Estimates from a network trained on simulations for materials that may not exist (not simulated directly)

ML-r²SCAN+rVV10 predicts that the TaSi2(10-10)/rhombohedral Al2O3(0001) interface (remark: this method failed a lab check) has a work of separation of 2.04 J m-2.
ML-r²SCAN+rVV10 gives the KBr(100)/rhombohedral BaTiO3(11-20) interface (remark: this method failed a lab check) a work of separation of 0.42 J m-2.
ML-r²SCAN+rVV10 gives Fm-3m Al(111) on Cmc21 Si2N2O(110), fit 2 (remark: this method failed a lab check) a work of separation of 1.59 J m-2.
ML-r²SCAN+rVV10 predicts that the cubic CdS(110)/ThCl4(101) interface (remark: this method failed a lab check) has a work of separation of 0.40 J m-2.